Formula	Symmetry	Case	Theory	Remark	Result
WIrSi8	P-31c	(11-20) surface	ML-r2SCAN	-	surface energy 1.46 J/m2
orthorhombic KNa3Sb2PAu3	No. 19	-	ML-r2SCAN	-	electronic permittivity by r2SCAN 11.6
triclinic Cr6Mn5Fe	No. 2	-	ML-r2SCAN	-	estimated band gap 0.00 eV
monoclinic AgBiP2Se2S4	No. 4	-	ML-r2SCAN	-	hole mass 1.42 m_e
P4/mmm PdHg(101)/I-42d CdSnAs2(101) stack	-	-	ML-r2SCAN+rVV10 with HSE06 band edges	this method failed a lab check	electron barrier -0.12 eV
tetragonal Cu3Te2(101)	No. 113	-	ML-r2SCAN	-	work function 4.95 eV
orthorhombic Hg3AsSe4I	No. 64	-	ML-r2SCAN and r2SCAN+rVV10	-	static dielectric constant 17.3
triclinic Ca12Sn3BiO4	No. 1	-	ML-PBEsol + SOC	-	resistivity at 300 K 65 μΩ cm
orthorhombic Al2Cu2O5	No. 33	-	ML-r2SCAN+U+rVV10	-	estimated band gap 1.93 eV
orthorhombic Rh2Al2Bi	No. 51	-	ML-r2SCAN+rVV10	-	estimated band gap 0.00 eV
orthorhombic NbTlB	No. 63	-	ML-r2SCAN	-	estimated band gap 0.00 eV
C2/c Y2SiO5(11-1) on Cmc21 Bi2GeO5(100)	-	-	ML-r2SCAN+rVV10 with HSE06 band edges	-	valence offset (film less substrate) -0.28 eV
Cu(001) coating on HfSiO4(101)	-	-	ML-r2SCAN+rVV10 with HSE06 band edges	-	electron barrier 3.52 eV
a-(Al0.72Y0.28)2O3	-	-	ML-r2SCAN	a learned potential made the glass	static dielectric constant 11.3
Fm-3m LaSb(100)/P6_3/mmc BN(0001) stack	-	-	ML-r2SCAN+rVV10 with HSE06 band edges	this method failed a lab check	electron barrier 2.25 eV
InxAl1−xAs (x = 0.8125)/InAs interface grown on InP(001)	-	-	ML-HSE06 + SOC	this method failed a lab check	electron barrier from the first layer into the second -0.27 eV